Calculated results with some random noise added

Within approximate HSE06, the O–O complex (Oᵢ–Oᵢ) in m-HfO₂ is found to have a (+1/+2) level relative to the valence band maximum of 1.24 eV. The Cu–H complex (Cu_Ga–Hᵢ) in ZB GaAs was studied in approximate HSE06, where its association energy (Cu_Ga⁻¹ + Hᵢ⁺¹ ⇌ (Cu_Ga-Hᵢ)⁰, energy released on pairing) equals 0.83 eV. Diffusion of interstitial P in θ-Al₂O₃ (C2/m) (charge state +5) was studied in approximate r²SCAN (remark: r2SCAN's barrier changed by +0.41 eV from the smaller supercell to the larger, so it may not be converged in the cell's size; In r2SCAN a form with the displaced host atom further from the guest, or the host further rearranged, lies up to 0.6 eV below the lowest compact form), where its migration energy (Em) parallel to [0 1 0] equals 3.13 eV. B on Si's site next to a vacancy of Ge in zinc-blende SiGe (F-43m) (an ordered alloy) was studied in approximate HSE06 (remark: B_Si–v_Ge(-1) can rearrange into a lower defect; B_Si(-1) can rearrange into a lower defect; v_Ge(-1) can rearrange into a lower defect), where its association energy (EF = Ev + Eg/2, energy released on pairing) equals -0.25 eV. Within approximate r²SCAN, the S–vacancy pair moving on the Si sublattice in 4H-SiC (P6₃mc) (charge state -2) is found to have a migration energy in the (0 0 1) plane of 4.94 eV. Within approximate r²SCAN, the Ag–vacancy pair moving on the Ti sublattice in rock-salt TiC (Fm3̄m) (remark: The search reached its limit of time before it had tried every likely hop, so a lower path is likelier than usual; The C atoms round a vacancy of Ti can bond to each other in many ways, of which a search meets only some) is found to have a three-dimensional migration energy of 5.29 eV. The C–F complex (C_O–F_O) in β-Ga₂O₃ (C2/m) was studied in approximate HSE06, where its (-1/+1) level relative to the valence band maximum equals 2.84 eV. Diffusion of interstitial Cr in cuprite Cu₂O (Pn3̄m) (charge state +1, unpaired electrons: 5) was studied in approximate r²SCAN (remark: The search reached its limit of time before it had tried every likely hop, so a lower path is likelier than usual; In HSE06, in the smaller cell, the end of a hop relaxed to below the form that HSE06's barrier counts from, so that barrier may be too low by about 0.2 eV), where its three-dimensional migration energy equals 1.13 eV. Within approximate HSE06, the La–Y complex (La_Ca–Y_Ca) in cubic CaF₂ (remark: the host may rearrange around La_Ca–Y_Ca(0); the host may rearrange around La_Ca–Y_Ca(-1)) is found to have an acceptor ionization energy (-1/0) of 7.91 eV. The B–Ga complex (B_Al–Ga_Al) in wurtzite AlN (P6₃mc) was studied in approximate HSE06, where its association energy (B_Al⁰ + Ga_Al⁰ ⇌ (B_Al-Ga_Al)⁰, energy released on pairing) equals 0.39 eV. N on O's site next to interstitial H in alpha-quartz GeO2 (P3121) was studied in approximate HSE06, where its (0/+1) level relative to the valence band maximum equals 1.47 eV. The F–Si complex (F_O–Si_Y) in cubic Y₂O₃ was studied in approximate HSE06, where its (0/+2) level relative to the valence band maximum equals 4.26 eV. Within approximate HSE06, the Au–O complex (Au_Si–Oᵢ) in diamond cubic Si (Fd3̄m) is found to have an acceptor ionization energy (-1/0) of 0.77 eV. Within approximate HSE06, a Hf-for-La substitution in hexagonal La₂O₃ (P3̄m1) is found to have a (-1/+1) level relative to the valence band maximum of 5.01 eV. The F–H complex (Fᵢ–Hᵢ) in InGaZnO₄ (P2/m) (an ordered alloy) was studied in approximate HSE06 (remark: F_i can rearrange into a lower defect), where its association energy (neutral defects, energy released on pairing) equals 2.99 eV. Within approximate HSE06, the N–Si complex (N_O–Si_Hf) in HfZrO₄ (Pc) (an ordered alloy) is found to have a (+2/+3) level relative to the valence band maximum of 2.09 eV. Within approximate HSE06, F on N's site next to In on Ga's site in wurtzite GaN (P63mc) is found to have an association energy (n-type limit, EF = Ec, energy released on pairing) of 0.83 eV. The P–vacancy complex (P_Te–Va_Te) in sphalerite ZnTe was studied in approximate HSE06 (remark: P_Te–v_Te can rearrange into a lower defect; v_Te can rearrange into a lower defect), where its association energy (P_Te⁻¹ + Va_Te⁺² ⇌ (P_Te-Va_Te)⁺¹, energy released on pairing) equals 0.49 eV. The Hf–H complex (Hf_Zr–Hᵢ) in monoclinic ZrO₂ was studied in approximate HSE06, where its (-1/+1) level relative to the valence band maximum equals 4.23 eV. An indium–phosphorus divacancy (Va_In–Va_P) in cubic InP (F4̄3m) was studied in approximate HSE06, where its (-2/0) level relative to the valence band maximum equals 0.54 eV. The F–vacancy pair moving on the O sublattice in rock-salt MgO (Fm3̄m) (charge state +1) was studied in approximate r²SCAN (remark: At the highest saddle the closed shell isn't the lowest electronic state), where its three-dimensional migration energy equals 4.58 eV. Within approximate r²SCAN, the vanadium–vacancy pair moving on the Zr sublattice in rock-salt ZrN (Fm3̄m) (remark: The lowest form has the vacancy as far from the guest as the definition allows, so they may repel, and be kept together only by the definition) is found to have a three-dimensional migration energy of 3.88 eV. Within approximate HSE06, the Ga–Ge complex (Ga_Si–Ge_Si) in low quartz (SiO₂) is found to have an association energy (Ga_Si⁰ + Ge_Si⁰ ⇌ (Ga_Si-Ge_Si)⁰, energy released on pairing) of -0.14 eV. S on Ge's site next to Sn on Ge's site in diamond-cubic Ge (Fd-3m) was studied in approximate HSE06, where its (+1/+2) level relative to the valence band maximum equals -0.15 eV.